These calculated values have been blurred a little, so none is exact.

For ZnSTe (Te content 87.5%)/Zn0.625Cd0.125Mg0.25Se grown on InP(001), the approximate HSE06 + SOC conduction band offset of Zn0.625Cd0.125Mg0.25Se with respect to ZnS0.125Te0.875 is about -0.87 eV.
For Hg0.3125Zn0.4375Cd0.25S/ZnS0.625Te0.375 on ZnSe(001), we find the approximate HSE06 + SOC conduction band offset of ZnS0.625Te0.375 with respect to Hg0.3125Zn0.4375Cd0.25S to be 0.81 eV.
Applied to AlSb/In0.625Al0.375As0.75Sb0.25 on AlSb(001), approximate HSE06 + SOC gives the conduction band offset of In0.625Al0.375As0.75Sb0.25 with respect to AlSb as -0.9 eV.
This section concerns GaAsP (P content 87.5%)/Al0.8125Ga0.1875As0.3125P0.6875 grown on AlP(001), whose conduction band offset of Al0.8125Ga0.1875As0.3125P0.6875 with respect to GaAs0.125P0.875 in approximate HSE06 + SOC is about -0.52 eV.
Question: For In0.375Al0.3125Ga0.3125As/AlGaAs (Al content 93.75%) grown on GaP0.5625Sb0.4375(001), what is the conduction band offset of Al0.9375Ga0.0625As with respect to In0.375Al0.3125Ga0.3125As in approximate HSE06 + SOC? Answer: about 0.4 eV.
The conduction band offset of CdTe with respect to Zn0.1875Cd0.8125Te obtained with approximate HSE06 + SOC for ZnCdTe (Zn content 18.75%)/CdTe grown on CdTe(001) is about -0.06 eV.
What does approximate HSE06 + SOC give for the conduction band offset of Al0.4375Ga0.5625As with respect to In0.375Al0.625P of InAlP (In content 37.5%)/AlGaAs (Al content 43.75%) grown on GaAs(001)? about 0.20 eV.
The conduction band offset of β-Al1.5In0.25Ga0.25O3 with respect to β-Al0.5Ga1.5O3 that approximate dielectric-dependent hybrid + SOC assigns to β-(Al0.25Ga0.75)2O3/β-Al1.5In0.25Ga0.25O3 grown on β-Ga2O3(001) is 0.4 eV.
System: MgS0.875Se0.0625Te0.0625/ZnMgSe (Zn content 93.75%) grown on GaAs(001); functional: approximate HSE06 + SOC; conduction band offset of Zn0.9375Mg0.0625Se with respect to MgS0.875Se0.0625Te0.0625: about -0.63 eV.
The approximate HSE06 + SOC value of the conduction band offset of GaAs0.875P0.125 with respect to Al0.0625Ga0.9375As for AlGaAs (Al content 6.25%)/GaAsP (P content 12.5%) grown on GaAs(001) is 0.2 eV.
The approximate dielectric-dependent hybrid + SOC conduction band offset of β-Ga2O3 with respect to β-Al1.25In0.5Ga0.25O3 for β-Al1.25In0.5Ga0.25O3/β-Ga2O3 grown on β-Ga2O3(−201) is about -1.0 eV.
Checked the approximate HSE06 + SOC conduction band offset of AlAs with respect to Al0.4375Ga0.5625As for Al0.4375Ga0.5625As/AlAs on Al0.75Ga0.25As(001) and got -0.4 eV.
